Estimated by a model fitted to DFT

{"formula": "Pnma NiSi(001) on P63/mmc MnBi(10-10)", "xc": "ML-r²SCAN+rVV10", "work of separation per unit area [J m⁻²]": 1.7}
{"formula": "film of HgCdO2(100) on monoclinic HfO2(10-1)", "xc": "ML-r²SCAN+rVV10", "work of separation per unit area [J m⁻²]": 1.5}
{"formula": "Sb(0001) in contact with TaC(001)", "xc": "ML-r²SCAN+rVV10", "remark": "this method has passed no lab check, and failed one on pairs that react", "interface separation energy [J m⁻²]": 0.8}
{"formula": "film of CdTe(110) on Rb2Se(110)", "xc": "ML-r²SCAN+rVV10", "work of separation per unit area [J m⁻²]": 0.5}
{"formula": "film of CoS2(100) on ZnSb(100)", "xc": "ML-r²SCAN+rVV10", "remark": "this method failed a lab check: work of separation", "work of separation per unit area [J m⁻²]": 0.7}
{"formula": "film of VNi3(112) on cubic CdSe(111)A", "xc": "ML-r²SCAN+rVV10", "remark": "this method failed a lab check: work of separation", "work of separation per unit area [J m⁻²]": 1.8}
{"formula": "Pm-3m PrB6(111) on P63/mmc Na3As(10-10)", "xc": "ML-r²SCAN+rVV10", "remark": "this method failed a lab check: work of separation", "work of separation per unit area [J m⁻²]": 0.6}
{"formula": "Pm-3m Na3OCl(100) on P42/mnm MgF2(110)", "xc": "ML-r²SCAN+rVV10", "work of separation per unit area [J m⁻²]": 0.8}
{"formula": "P63/mmc Nb2GaC(0001) on P31c Si3N4(10-10)", "xc": "ML-r²SCAN+rVV10", "remark": "this method failed a lab check: work of separation", "work of separation per unit area [J m⁻²]": 3.6}
{"formula": "film of ZrTe3(001) on orthorhombic BaTiO3(100)", "xc": "ML-r²SCAN+rVV10", "remark": "this method failed a lab check: work of separation", "work of separation per unit area [J m⁻²]": 0.5}
{"formula": "film of Ti3Al(0001) on LiNbO2(0001)", "xc": "ML-r²SCAN+rVV10", "remark": "this method failed a lab check: work of separation", "work of separation per unit area [J m⁻²]": 1}
{"formula": "film of TaSi2(0001) on YbSi2(11-20)", "xc": "ML-r²SCAN+rVV10", "work of separation per unit area [J m⁻²]": 2.4}
{"formula": "I4/mcm CuAl2(110) on I41/amd SrCu2O2(101)", "xc": "ML-r²SCAN+rVV10", "remark": "this method failed a lab check: work of separation", "work of separation per unit area [J m⁻²]": 1.5}
{"formula": "film of ZrMo2(111) on CaGe2O5(010)", "xc": "ML-r²SCAN+rVV10", "remark": "this method failed a lab check: work of separation", "work of separation per unit area [J m⁻²]": 2.7}
{"formula": "P-6m2 TaN(10-11) on R-3m KLaO2(10-14)", "xc": "ML-r²SCAN+rVV10", "remark": "this method failed a lab check: work of separation", "work of separation per unit area [J m⁻²]": 1.9}
{"formula": "P42/mnm MoO2(100) on Pm-3m HoRh(110)", "xc": "ML-r²SCAN+rVV10", "work of separation per unit area [J m⁻²]": 2.7}
{"formula": "I-43d Y2C3(100) on P-6m2 MoC(10-10)", "xc": "ML-r²SCAN+rVV10", "work of separation per unit area [J m⁻²]": 3}
{"formula": "film of Co2MnGa(110) on Sn(101)", "xc": "ML-r²SCAN+rVV10", "work of separation per unit area [J m⁻²]": 2.3}
{"formula": "Cr(110) in contact with TiAl-terminated Ti3AlC(111)", "xc": "ML-r²SCAN+rVV10", "remark": "this method has passed no lab check, and failed one on pairs that react", "interface separation energy [J m⁻²]": 4.4}
{"formula": "film of CoAl(110) on Bi2GeO5(100)", "xc": "ML-r²SCAN+rVV10", "remark": "this method failed a lab check: work of separation", "work of separation per unit area [J m⁻²]": 2}
{"formula": "film of TiIr3(100) on Fe4N(111)", "xc": "ML-r²SCAN+rVV10", "work of separation per unit area [J m⁻²]": 5.5}
{"formula": "film of TiO(20-1) on KHoS2(10-14)", "xc": "ML-r²SCAN+rVV10", "remark": "this method failed a lab check: work of separation", "work of separation per unit area [J m⁻²]": 1.2}
{"formula": "Fm-3m YN(100) on P4/mmm K2PdCl4(001)", "xc": "ML-r²SCAN+rVV10", "work of separation per unit area [J m⁻²]": 0.5}
{"formula": "film of Pt2B(10-10) on Ti3O(0001)", "xc": "ML-r²SCAN+rVV10", "work of separation per unit area [J m⁻²]": 5.6}
{"formula": "R-3m RbTbS2(10-14) on P2/c GdTaO4(001)", "xc": "ML-r²SCAN+rVV10", "work of separation per unit area [J m⁻²]": 0.7}
{"formula": "film of hexagonal NbN(10-11) on GeS(100)", "xc": "ML-r²SCAN+rVV10", "remark": "this method failed a lab check: work of separation", "work of separation per unit area [J m⁻²]": 2.3}
{"formula": "film of Sb2Te(0001) on Nb(110)", "xc": "ML-r²SCAN+rVV10", "work of separation per unit area [J m⁻²]": 2.3}
{"formula": "film of Co2Si(101) on ScB2(11-20)", "xc": "ML-r²SCAN+rVV10", "work of separation per unit area [J m⁻²]": 4.7}
{"formula": "P4/mbm Nb3Si2(100) on C2/m TaTe2(20-1)", "xc": "ML-r²SCAN+rVV10", "work of separation per unit area [J m⁻²]": 2}
{"formula": "film of In(001) on InAs(100)", "xc": "ML-r²SCAN+rVV10", "remark": "this method failed a lab check: work of separation", "work of separation per unit area [J m⁻²]": 1}
{"formula": "film of InSe(0001) [P6_3/mmc] on CaGeN2(100)", "xc": "ML-r²SCAN+rVV10", "work of separation per unit area [J m⁻²]": 0.5}
{"formula": "P6/mmm SrPd5(11-21) on P63/mmc Ti2AlC(0001)", "xc": "ML-r²SCAN+rVV10", "work of separation per unit area [J m⁻²]": 4.3}